Machine-learning estimates, not calculations

[ML-estimated HSE06] 2H-AlN, interstitial manganese atom complexed with oxygen at the nitrogen position (Mn_{i}–O_{N}): E_bind (positive if bound) for neutral pair from neutral constituents = 1.22 eV
[estimated HSE06] baddeleyite (ZrO2), zinc at the zirconium position complexed with tungsten at the zirconium position (ZnZr–WZr): E_bind (positive if bound) for W_{Zr}^{+2} + Zn_{Zr}^{-1} -> (W_{Zr}–Zn_{Zr})^{+1} = 0.8 eV
[ML-predicted HSE06] 4H-SiC, carbon self-interstitial complexed with hafnium at the silicon position (C_{i}–Hf_{Si}): E_bind (positive if bound) for Hf_{Si}^{0} + C_{i}^{+1} -> (Hf_{Si}–C_{i})^{+1} = 0.62 eV
[estimated HSE06] monoclinic Ga2O3, oxygen self-interstitial complexed with rhenium at the gallium position (O_{i}–Re_{Ga}): E_bind (positive if bound) for Re_{Ga}^{+3} + O_{i}^{0} -> (Re_{Ga}–O_{i})^{+3} = 0.38 eV
[ML-HSE06] alpha-Al2O3 (space group R-3c), Ge on Al's site next to In on Al's site: E_bind (positive if bound) for EF = Ev + Eg/2 = 0.06 eV
[estimated HSE06] alpha-quartz SiO2 (space group P3221), vacancy of O next to interstitial Cu: E_bind (positive if bound) for neutral pair from neutral constituents = 1.78 eV
[estimated HSE06] monoclinic HfO2 (space group P21/c), As on Hf's site next to Sc on Hf's site: E_bind (positive if bound) for neutral pair from neutral constituents = 3.31 eV
[surrogate HSE06] beta-Si3N4 (space group P6_3/m), silicon-site vacancy complexed with gallium at the nitrogen position (VSi–GaN): E_bind (positive if bound) for Ga_{N}^{0} + V_{Si}^{-3} -> (Ga_{N}–V_{Si})^{-3} = 3.85 eV